According to ML-r²SCAN+rVV10, the Cs2Mg3SnP4(201) surface [Cm] has an ionization potential (IP) of 3.05 eV. At the ML-r²SCAN+rVV10 level, FeZr6Br14 [Cmce] shows a hole effective mass mp* of 4.7 m_e.